Rough figures, taken from calculations and perturbed at random

{"formula": "4H-SiC", "sg": "P63mc", "case": "P occupying one Si site paired with S occupying one C site at nearest-neighbour distance", "xc": "approximate HSE06", "(+2/+1) level measured from the valence band maximum [eV]": 1.03}
{"formula": "silicon", "case": "Se on Si's site", "xc": "approximate HSE06", "thermodynamic charge transition level (+2/+1) from the valence band [eV]": 0.86}
{"formula": "wurtzite GaN", "case": "interstitial N beside S substituting for N", "xc": "approximate HSE06", "E(+1/0) − E_VBM [eV]": 0.7}
{"formula": "HfZrO4", "sg": "Pc", "case": "Sr on Hf's site next to interstitial H, an ordered alloy", "xc": "approximate HSE06", "-1/-3 level, VBM-referenced [eV]": 4.15}
{"formula": "β-Ga2O3", "case": "Be atom occupying a Ga site next to interstitial Ga", "xc": "approximate HSE06", "remark": "Be_Ga–Ga_i(+2) has rearranged away from the named sites; the host may rearrange around Be_Ga–Ga_i(0); at or just beyond a band edge in HSE06", "thermodynamic +2/0 level above the valence band [eV]": 4.5}
{"formula": "wurtzite AlN", "case": "Be_Al-Be_Al pair", "xc": "approximate HSE06", "transition level above valence band (-1/-2) [eV]": 1.94}
{"formula": "monoclinic HfO2", "case": "Al on Hf's site next to Zr on Hf's site", "xc": "approximate HSE06", "remark": "the host may rearrange around Al_Hf–Zr_Hf(+1)", "transition level above valence band (+1/0) [eV]": 0.93}
{"formula": "monoclinic ZrO2", "case": "C substituting for O as a nearest neighbour of a single C atom replacing O", "xc": "approximate HSE06", "remark": "a level of C_O–C_O may be missing", "location of ε(+4/+2) above the valence band edge [eV]": 2.46}
{"formula": "corundum (Al2O3)", "case": "complex of a C_O substitution and fluorine replacing an oxygen atom", "xc": "approximate HSE06", "remark": "C_O–F_O(-1) has rearranged away from the named sites", "ε(-1/-3) − E_V [eV]": 8.03}